Surrogate-model predictions

ML-predicted hybrid DFT (HSE06) predicts that Si on C's site next to interstitial Co in C in Fd-3m has an association energy (positive means attraction) for Si_C^{0} + Co_i^{+1} ⇌ (Si_C-Co_i)^{+1} of -0.04 eV. estimated hybrid DFT (HSE06) predicts that Ga on Sc's site next to Nb on Sc's site in cubic Sc2O3 in Ia-3 has an association energy (positive means attraction) for Ga_Sc^{0} + Nb_Sc^{0} ⇌ (Ga_Sc-Nb_Sc)^{0} of 0.14 eV. ML-estimated DFT (r2SCAN) gives Hf interstitial migration in CaF2 (calcium fluoride) in Fm-3m, cubic (fluorite-type, 1+ charge state) a migration barrier of 1.92 eV. ML-estimated hybrid DFT (HSE06) gives a Na_Hf-In_Si pair in hafnon (hafnium silicate) (remark: shallow levels aren't counted) a (-3/-4) transition level below the conduction band of 4.84 eV. ML-predicted DFT (r2SCAN) predicts that O interstitial migration in SiC (silicon carbide) in P63mc, hexagonal (4H, 2+ charge state) has a migration barrier of 2.91 eV. surrogate hybrid DFT (HSE06) gives a K_i-Zr_Mg pair in MgO (magnesium oxide) an association energy (positive means attraction) for Zr_Mg^{0} + K_i^{+1} ⇌ (Zr_Mg-K_i)^{+1} of 0.26 eV. estimated hybrid DFT (HSE06) gives a Cl_i-Si_Al pair in AlAs (aluminum arsenide) an association energy (positive means attraction) for Fermi energy at the valence band edge of -0.22 eV. estimated hybrid DFT (HSE06) predicts that a S_O-Mg_Ga pair in InGaZnO4 (IGZO) in P2/m, monoclinic (compositionally ordered alloy) has an association energy (positive means attraction) for Fermi energy at the valence band edge of 2.89 eV. surrogate hybrid DFT (HSE06) gives a v_Ga-Mg_Ga pair in GaN (gallium nitride) (remark: shallow levels aren't counted) a (-3/-4) transition level above the valence band of 2.92 eV. ML-hybrid DFT (HSE06) predicts that Ca migration by the interstitial mechanism in YF3 in Pnma (orthorhombic, charge +2) has a migration barrier of 1.56 eV. ML-hybrid DFT (HSE06) gives a K_i-B_Ge pair in zinc-blende Si0.5Ge0.5 (compositionally ordered alloy) an association energy (positive means attraction) for Fermi energy at the conduction band edge of 0.32 eV. surrogate hybrid DFT (HSE06) gives a Mn_i-W_Hf pair in monoclinic hafnium oxide (remark: shallow levels aren't counted) a (+2/+1) double donor level above the valence band of 3.02 eV. estimated hybrid DFT (HSE06) gives a Ca_Zr-Ba_Zr pair in monoclinic zirconia an association energy (positive means attraction) for neutral defects of 1.46 eV. ML-hybrid DFT (HSE06) gives Cu on B's site next to interstitial Na in h-BN in P63/mmc an association energy (positive means attraction) for neutral defects of 5.67 eV. ML-predicted hybrid DFT (HSE06) gives a v_O-Ge_Sn pair in rutile tin dioxide in P42/mnm, tetragonal (remark: shallow levels aren't counted) a (+2/0) transition level above the valence band of 2.46 eV. ML-DFT (r2SCAN) predicts that Fe interstitial migration in LiTaO3 (lithium tantalate) in R3c, rhombohedral (rhombohedral, 2+ charge state) has a migration barrier of 1.63 eV. ML-hybrid DFT (HSE06) predicts that a N_P-I_P pair in InP (indium phosphide) has an association energy (positive means attraction) for I_P^{+2} + N_P^{0} ⇌ (I_P-N_P)^{+2} of 0.11 eV. ML-estimated hybrid DFT (HSE06) gives Fe on Ti's site next to Sn on Sr's site in tetragonal SrTiO3 in I4/mcm (remark: shallow levels aren't counted) a (+2/+1) double donor level above the valence band of 0.83 eV. ML-estimated hybrid DFT (HSE06) gives B on Al's site next to Re on Al's site in wurtzite AlN in P63mc (remark: shallow levels aren't counted) a (+2/+1) double donor level above the valence band of 2.27 eV. ML-estimated hybrid DFT (HSE06) gives a Ge_O-Cd_Ge pair in tetragonal germanium dioxide an association energy (positive means attraction) for Cd_Ge^{-2} + Ge_O^{+4} ⇌ (Cd_Ge-Ge_O)^{+2} of 4.55 eV. ML-predicted hybrid DFT (HSE06) gives a C_i-B_La pair in A-lanthanum oxide an association energy (positive means attraction) for B_La^{0} + C_i^{0} ⇌ (B_La-C_i)^{0} of 2.02 eV. estimated hybrid DFT (HSE06) gives Mg on Mo's site next to interstitial F in 2H-MoS2 in P63/mmc (remark: shallow levels aren't counted) a (-2/-3) triple acceptor level above the valence band of 1.19 eV. ML-estimated hybrid DFT (HSE06) gives N interstitial migration in Cu2O (cuprous oxide) in Pn-3m, cubic (cuprite, 1+ charge state) a migration barrier of 1.38 eV. surrogate hybrid DFT (HSE06) gives a Ga_i-Ga_i pair in β-gallium oxide an association energy (positive means attraction) for neutral defects of 0.69 eV. estimated hybrid DFT (HSE06) gives a Ti_Al-Si_O pair in theta-alumina an association energy (positive means attraction) for neutral defects of 1.24 eV. ML-hybrid DFT (HSE06) gives Cr on Si's site next to interstitial F in diamond cubic Si in Fd-3m an association energy (positive means attraction) for neutral defects of 1.19 eV. estimated hybrid DFT (HSE06) gives an Y_Ga-Mg_Ga pair in GaP (gallium phosphide) an association energy (positive means attraction) for Mg_Ga^{-1} + Y_Ga^{0} ⇌ (Mg_Ga-Y_Ga)^{-1} of 0 eV. ML-predicted hybrid DFT (HSE06) gives vanadium at an interstitial site neighboring a Si-on-Ga substitution in CuAu-I ordered In0.5Ga0.5As in P-4m2, tetragonal (compositionally ordered alloy) an association energy (positive means attraction) for Si_Ga^{+1} + vanadium_i^{+1} ⇌ (Si_Ga-vanadium_i)^{+2} of -0.18 eV. ML-predicted hybrid DFT (HSE06) predicts that a N_i-Fe_i pair in 2H-tungsten diselenide in P63/mmc, hexagonal has an association energy (positive means attraction) for Fe_i^{+1} + N_i^{-1} ⇌ (Fe_i-N_i)^{0} of 1.11 eV. estimated hybrid DFT (HSE06) predicts that a Si_Ti-La_Ti pair in anatase titanium dioxide has an association energy (positive means attraction) for Fermi energy at the conduction band edge of 0.3 eV. ML-hybrid DFT (HSE06) predicts that a v_Hf-As_Zr pair in ordered Hf0.5Zr0.5O2 in Pc, monoclinic (compositionally ordered alloy) (remark: shallow levels aren't counted) has a (+1/0) donor level above the valence band of 1.4 eV. surrogate hybrid DFT (HSE06) gives an Y_B-Ca_B pair in zinc-blende boron arsenide (remark: shallow levels aren't counted) a (0/-1) acceptor level above the valence band of 0.69 eV.